According to ML-r2SCAN+rVV10, Na2Tl2S9 (P6/mmm) (at 300 K) has a τ_median of heat-conducting phonons of 5 ps. At the ML-r2SCAN+rVV10 and r2SCAN level, PdSeS (P4mm) shows an intensity of the strongest IR band of 153 km/mol. According to ML-r2SCAN+rVV10, C5Na7N3OS2 (P-1) has a universal anisotropy of 0.8. According to ML-r2SCAN+U, monoclinic double perovskite Sr2CoWO6 has a largest frequency gap in the phonon band structure of 99 cm⁻¹. At the ML-r2SCAN+rVV10 level, AlBi4Au7 (Pcc2) shows a R at λ = 450 nm of 66 %. At the ML-DFT (r2SCAN) level, In3Hg6Mo2O10 (P-6m2) shows a cell volume per atom of 17 Å³/atom. According to ML-DFT (r2SCAN), Mg2BN2Br (C2/c) has a longitudinal sound velocity v_L of 6.1 km s⁻¹. At the ML-DFT (r2SCAN) level, Sc4AuSi3 (P4/mmm) shows an interband ε_2 at 1 eV of 31. According to ML-DFT (r2SCAN), Ca2YGe3 (Cmmm) has a R at λ = 650 nm of 56 %. According to ML-DFT (r2SCAN), the neutral V_Mg defect in Zr4SiMg2 (P63/mmc) has a vacancy-induced change in total magnetic moment of 0.01 Bohr magnetons. According to ML-DFT (r2SCAN), CaZn3(CO3)4 (P21/m) has a constant-volume specific heat capacity at 298 K of 0.66 J g⁻¹ K⁻¹. At the ML-r2SCAN+rVV10 level, a Ti(10-11)/SrPd2(110) junction shows a work function difference (Ti minus SrPd2) of 0.1 eV. At the ML-r2SCAN+rVV10 level, IrSeF2 (Pnna) shows a Poisson ratio of 0.29. According to ML-DFT (r2SCAN), UCoGa5 (P4/mmm) has an interband ε_2 at 5 eV of 11. According to ML-r2SCAN+rVV10, Pb(111) on PbO(001) (remark: this method failed a lab check) has an adhesion energy W_ad (capped at twice the metal's surface energy) of 0.35 J m⁻². At the ML-r2SCAN with HSE06's shift level, Si0.72W0.28O1.237N0.696 glass (remark: a learned potential made the glass; this method failed a lab check) shows a RI at 633 nm of 1.90.